Rough figures, taken from calculations and perturbed at random

{"formula": "beta-Ga2O3", "sg": "C2/m", "case": "F on O's site next to interstitial H", "xc": "approximate HSE06", "binding energy (positive if they attract) (between neutral defects) [eV]": 0.72}
{"formula": "zinc-blende gallium(III) arsenide", "case": "(B_Ga + Ga_As) complex", "xc": "approximate HSE06", "remark": "B_Ga–Ga_As can rearrange into a lower defect", "binding energy (positive if they attract) (between neutral defects) [eV]": 0.55}
{"formula": "α-aluminium oxide", "sg": "R-3c", "case": "(F_O + Hf_Al) complex", "xc": "approximate HSE06", "binding energy (positive if they attract) (Fermi level at mid-gap) [eV]": -0.45}
{"formula": "rutile SnO2", "sg": "P42/mnm", "case": "vacancy of O next to interstitial H", "xc": "approximate HSE06", "remark": "the atom fills the vacancy", "binding energy (positive if they attract) (Fermi level at the conduction band's bottom) [eV]": 0.35}
{"formula": "beta-silicon nitride", "case": "(P_Si + V_N) complex", "xc": "approximate HSE06", "remark": "P_Si–v_N can rearrange into a lower defect", "binding energy (positive if they attract) (between neutral defects) [eV]": 4.19}
{"formula": "BN", "sg": "F-43m", "case": "C on N's site next to O on N's site", "xc": "approximate HSE06", "binding energy (positive if they attract) (Fermi level at the conduction band's bottom) [eV]": 0.17}
{"formula": "wurtzite aluminum nitride", "case": "(Ca_Al + Sc_Al) complex", "xc": "approximate HSE06", "binding energy (positive if they attract) (Fermi level at the conduction band's bottom) [eV]": 0.13}
{"formula": "tetragonal germanium oxide", "case": "(Al_Ge + Si_Ge) complex", "xc": "approximate HSE06", "binding energy (positive if they attract) (Al_Ge(0) + Si_Ge(0) → Al_Ge–Si_Ge(0)) [eV]": 0.25}